Output of a DFT surrogate for known or invented materials (not simulated directly)

According to ML-r2SCAN+rVV10, bilayer BaLuSe₂F (remark: this method failed a lab check) has a separation work of 0.34 J/m^2.

According to ML-DFT-r2SCAN, La₄Pb₂O (001) in I4/mmm, no. 139 has a WF of 2.5 eV.

According to ML-DFT-r2SCAN, La₄Ni₃Si in Pmm2, no. 25 has a bulk elastic modulus of 57 GPa.

At the ML-r2SCAN+rVV10 level, a dilute Hf solute in Sn in R-3m shows a dissolution energy from the elemental solute of 1.5 eV.